Machine-learning estimates, not calculations

Q: What does ML-estimated r²SCAN+rVV10 give for a film of orthorhombic PtGe(011) on rhombohedral PdCoO$_2$(0001)?
A: The work of separation per unit area is 3.62 J m⁻².

Task: estimate the ML-estimated r²SCAN+rVV10 result for I41/amd YSi2(103) on Pm-3m ZrRu(110).
Answer: work of separation per unit area 3.1 J m⁻²

Q: What does ML-estimated r²SCAN+rVV10 give for Pm-3m CsPbCl3(100) on R-3m CaCN2(11-20)?
A: The work of separation per unit area is 0.78 J m⁻².

Task: estimate the ML-estimated r²SCAN+rVV10 result for La(001) on top of MoSi-terminated Mo$_3$Si(001) (remark: this method has passed no lab check, and failed one on pairs that react).
Answer: interface separation energy 2.93 J m⁻²

Q: What does ML-estimated r²SCAN+rVV10 give for a film of tetragonal Pd$_4$Se(110) on monoclinic Nb$_2$Se(100)?
A: The work of separation per unit area is 2.74 J m⁻².

Task: estimate the ML-estimated r²SCAN+rVV10 result for P6/mmm ZrB2(10-11) on Pnma Ca2Si(100) (remark: this method failed a lab check: work of separation).
Answer: work of separation per unit area 1.63 J m⁻²

Q: What does ML-estimated r²SCAN+rVV10 give for a film of orthorhombic ScGe$_2$(010) on MgCu2-type HfMo$_2$(110)?
A: The work of separation per unit area is 4.33 J m⁻².

Q: What does ML-estimated r²SCAN+rVV10 give for a film of orthorhombic CoGe$_2$(201) on hexagonal WS$_2$(0001) (remark: this method failed a lab check: work of separation)?
A: The work of separation per unit area is 0.57 J m⁻².

Task: estimate the ML-estimated r²SCAN+rVV10 result for a film of orthorhombic ZrSi(001) on orthorhombic AgCu$_2$PS$_4$(010) (remark: this method failed a lab check: work of separation).
Answer: work of separation per unit area 1.5 J m⁻²

Q: What does ML-estimated r²SCAN+rVV10 give for I4/mcm Zr2Ni(101) on P42/mnm MgF2(100) (remark: this method failed a lab check: work of separation)?
A: The work of separation per unit area is 0.82 J m⁻².

Q: What does ML-estimated r²SCAN+rVV10 give for Zr(0001) on top of ZrSi(210) (remark: this method has passed no lab check, and failed one on pairs that react)?
A: The interface separation energy is 3.59 J m⁻².

Task: estimate the ML-estimated r²SCAN+rVV10 result for P63/mmc Pt2B(10-10) on P-4m2 InGaP2(100) [zincblende (110)] (remark: this method failed a lab check: work of separation).
Answer: work of separation per unit area 1.92 J m⁻²

Task: estimate the ML-estimated r²SCAN+rVV10 result for a film of body-centered cubic W(111) on trigonal SnSe$_2$(0001) (remark: this method failed a lab check: work of separation).
Answer: work of separation per unit area 2.96 J m⁻²

Task: estimate the ML-estimated r²SCAN+rVV10 result for a film of hexagonal Mn$_5$Ge$_3$(10-10) on B3 BeTe(110) (remark: this method failed a lab check: work of separation).
Answer: work of separation per unit area 0.88 J m⁻²

Task: estimate the ML-estimated r²SCAN+rVV10 result for P4/nmm ZrSiSe(001) on P-3m1 CaZn2As2(10-11) (remark: this method failed a lab check: work of separation).
Answer: work of separation per unit area 0.39 J m⁻²

Q: What does ML-estimated r²SCAN+rVV10 give for a film of tetragonal ZnGa$_2$Te$_4$(100) on tetragonal CdGeAs$_2$(100)?
A: The work of separation per unit area is 1.24 J m⁻².